# A fitted model's guesses for possibly hypothetical materials (not calculations)

[ML-r2SCAN+rVV10 with HSE06 band edges] InAgTeS (space group No. 9), tellurium vacancy, under the most favorable growth conditions for the defect (remark: further charges may be stable): defect formation energy at mid-gap = 1.68 eV
[ML-r2SCAN with HSE06 band edges] SbO(VO4) (space group P212121), Fe on Sb's site, in the growth that favours it most (remark: further charges may be stable): defect formation energy at mid-gap = 2.43 eV
[an ML model of the study of a defect (r2SCAN, against HSE06's band edges)] Sr3Ga3Ge2TaO14 (space group No. 150), interstitial hydrogen (remark: further charges may be stable): defect formation energy (DFE) with E_F at the center of the band gap, under defect-favoring growth conditions = 0.32 eV
[ML-r2SCAN+rVV10 with HSE06 band edges] InAl2Sb3 (space group Cc), interstitial H, in the growth that favours it most (remark: further charges may be stable): defect formation energy at mid-gap = 1.61 eV
[ML-r2SCAN with HSE06 band edges] Ta9PO25 (space group No. 82), antisite tantalum on the phosphorus sublattice, under the most favorable growth conditions for the defect (remark: further charges may be stable): defect formation energy at mid-gap = 0.76 eV
[an ML model of the study of a defect (r2SCAN+rVV10, against HSE06's band edges, with one trapped carrier's self-interaction removed)] Te7O6F30 (space group No. 148), nitrogen substituting for tellurium (remark: further charges may be stable): defect formation energy (DFE) with E_F at the center of the band gap, under defect-favoring growth conditions = 6.09 eV
[ML-r2SCAN with HSE06 band edges] GaSm3S6 (space group No. 36), zinc substituting for gallium, under the most favorable growth conditions for the defect (remark: further charges may be stable): defect formation energy at mid-gap = 0.05 eV
[ML-r2SCAN with HSE06 band edges] FeLaOS (space group No. 129), lanthanum vacancy, under the most favorable growth conditions for the defect (remark: further charges may be stable): defect formation energy at mid-gap = 1.22 eV
[ML-r2SCAN with HSE06 band edges] SnIF (space group No. 31), antisite fluorine on the tin sublattice, under the most favorable growth conditions for the defect (remark: further charges may be stable): defect formation energy at mid-gap = 0.77 eV
[ML-r2SCAN with HSE06 band edges] Mg2In4SiSe10 (space group R32), F on Se's site, in the growth that favours it most (remark: further charges may be stable): defect formation energy at mid-gap = 0.96 eV
[ML-r2SCAN with HSE06 band edges] Ca4Si2O7F2 (space group P21/c), P on Si's site, in the growth that favours it most (remark: further charges may be stable): defect formation energy at mid-gap = -0.19 eV
[ML-r2SCAN with HSE06 band edges] Rh2AgCa3F15 (space group No. 2), native calcium interstitial, under the most favorable growth conditions for the defect (remark: further charges may be stable): defect formation energy at mid-gap = 1.95 eV